Surrogate-model predictions

Q: What does ML-estimated r2SCAN+rVV10 give for P6₃/mmc molybdenum disulfide (0001) covered by P4₂/m La₂Pd₂O₅ (100)?
A: The work of separation is 0.47 J/m².

Task: estimate the ML-estimated r2SCAN+rVV10 result for the interface between calcium (111) and anti-rutile-type dititanium nitride (101) (remark: this method has passed no lab check, and failed one on pairs that react).
Answer: work of separation 1.76 J/m²